Estimates, from a fitted model

For each compound: ML-estimated electrical resistivity [μΩ-cm]; ML-estimated modulus of compression [gigapascals]
Sm3P4Ir2, 137 133
Sr5MnPb3, 184 34.0
Ta0.42Mo0.58 (space group Im-3m), 7.3 235
Gd(ReGe)2, 116 153
Cu0.95Tl0.05Co2S4, 433 114
Cr2NiC, 84 220
In0.92Nb3Sb0.08, 110 166
SnB6, 27.6 136
Sn2Sb, 40.2 48.2
BaCd3, 47.4 33.1
K0.8075Cu0.1425Ni1.86Se2, 183 39.4
SrEuZnBi2, 190 35.1
Cr2O (space group P-31m, #162), 98 191
NiSiAs, 65 125
B2HoPd2N, 94 195
Cs0.97Ba0.03, 27.9 2.07
Sm0.7Si2Mg2.3, 68 66
MoPd4, 35.6 210
LaPt2Se2, 102 109
SrMo6Se8, 482 57
SrY, 45.5 21.9
Eu2Si4Ni7, 68 122
Mn2Pd3, 17.4 140
HoTi2C, 61 108